Estimated by a model fitted to DFT

When the lanthanum–potassium complex (La_Hf–K_Hf) in hafnium(IV) oxide (Pca2₁) is calculated with estimated HSE06, the pair binding energy (positive if bound) for (K_Hf–La_Hf)[2-] from K_Hf[-] + La_Hf[-] is 0.14 eV.
When the tin–sulfur complex (Sn_Zr–S_O) in m-zirconium(IV) oxide is calculated with surrogate HSE06 (remark: shallow levels aren't counted), the charge-state transition level (2+/0) under the CBM is 3.37 eV.
When the nitrogen–scandium complex (Nᵢ–Sc_Si) in 4H-carborundum is calculated with ML-HSE06 (remark: shallow levels aren't counted), the charge-state transition level (-/2-) referenced to the VBM is 2.47 eV.
When the nickel–lithium complex (Niᵢ–Li_Zn) in zincite (zinc monoxide) is calculated with surrogate HSE06, the pair binding energy (positive if bound) for (Li_Zn–Niᵢ)[0] from Li_Zn[-] + Niᵢ[+] is 1.13 eV.